formula & symmetry & theory & predicted band gap [eV] \\
\hline
Be$_3$BiSe$_4$ & I-42m & ML-r2SCAN+rVV10 & 0.00 \\
CaFe$_2$TeBi(PO$_4$)$_6$ & P1 & ML-r2SCAN+U & 1.04 \\
Mg$_3$La$_2$Hf$_2$Se$_4$ & R3m & ML-r2SCAN+rVV10 & 0.00 \\
ZnCu$_7$S$_4$O$_{16}$ & P2$_1$2$_1$2$_1$ & ML-r2SCAN+U & 0.77 \\
Mg2Ti10Al3ZnRe8 & P4/nmm & ML-r²SCAN & 0.00 \\
Cu$_{29}$Be$_3$Ag$_4$ & Cm & ML-r²SCAN & 0.00 \\
Zr$_3$Cr$_8$SiSe$_{16}$O$_4$ & R3m & ML-r²SCAN & 0.18 \\
Y$_3$In$_5$O$_{12}$ & Ia-3d & ML-r²SCAN & 2.55 \\